Rough figures, taken from calculations and perturbed at random

approximate HSE06 run on monoclinic HfO2 in P21/c, Y_Hf-Li_i pair (remark: some electrons of Y_Hf–Li_i(-2) may be the host's own) finished: 0/-2 level below the conduction band minimum = -0.5 eV